Output of a DFT surrogate for possibly hypothetical materials (not first-principles results).

formula  method  energy per unit area to separate the interface into unrelaxed slabs [J/m²]
1L-GaTe in contact with Sb (0001)  ML-r2SCAN+rVV10  0.21
1L-MoTe$_2$ in contact with PdBi$_2$  ML-r2SCAN+rVV10  0.35
monolayer Bi2Se3 on Td-WTe2  ML-r2SCAN+rVV10  0.25
1L-phosphorene in contact with CoSi$_2$ (111)  ML-r2SCAN+rVV10  1.28
monolayer SnS on Ni(100)  ML-r2SCAN+rVV10  2.76
1L-phosphorene in contact with Ti (11$\bar{2}$0)  ML-r2SCAN+rVV10  6.99
monolayer PdSe2 on ZrSiS  ML-r2SCAN+rVV10  0.28
1L-MoSSe (Se side down) in contact with TiSe$_2$  ML-r2SCAN+rVV10  0.28
1L-antimonene in contact with Ir (111)  ML-r2SCAN+rVV10  1.92
monolayer BiOBr on Sn(100)  ML-r2SCAN+rVV10  0.28
monolayer WS2 on Zr(10-10)  ML-r2SCAN+rVV10  2.11
1L-MoSi$_2$N$_4$ in contact with graphite  ML-r2SCAN+rVV10  0.35
1L-WS$_2$ in contact with RuAl (110)  ML-r2SCAN+rVV10  1.36
1L-SnS in contact with Mo (100)  ML-r2SCAN+rVV10  4.57
1L-SnSe$_2$ in contact with Td-WTe$_2$  ML-r2SCAN+rVV10  0.25
1L-SnS$_2$ in contact with Mo (110)  ML-r2SCAN+rVV10  7.72
1L-WSSe (Se side down) in contact with Al (100)  ML-r2SCAN+rVV10  0.37
1L-phosphorene in contact with Ir (111)  ML-r2SCAN+rVV10  3.42
1L-SnSe in contact with Nb$_2$CS$_2$  ML-r2SCAN+rVV10  0.43
1L-Bi$_2$Se$_3$ in contact with Al (110)  ML-r2SCAN+rVV10  1.12
1L-WS$_2$ in contact with Ir (111)  ML-r2SCAN+rVV10  1.19
1L-GeSe in contact with Pt (111)  ML-r2SCAN+rVV10  2.17
monolayer TiS3 on NbSe2  ML-r2SCAN+rVV10  0.29
1L-SnO in contact with Cu$_3$Au (111)  ML-r2SCAN+rVV10  1.19
monolayer Bi2Se3 on TaC(100)  ML-r2SCAN+rVV10  0.73
1L-WS$_2$ in contact with Ag (110)  ML-r2SCAN+rVV10  0.70
1L-HfS$_2$ in contact with Sn (101)  ML-r2SCAN+rVV10  0.39
monolayer phosphorene on Co(0001)  ML-r2SCAN+rVV10  3.27
1L-PbI$_2$ in contact with In (001)  ML-r2SCAN+rVV10  0.24
1L-GeS in contact with CoSi$_2$ (111)  ML-r2SCAN+rVV10  1.18
monolayer SnSe on Ir(100)  ML-r2SCAN+rVV10  2.93
monolayer ZrSe3 on 1T-TaSe2  ML-r2SCAN+rVV10  0.30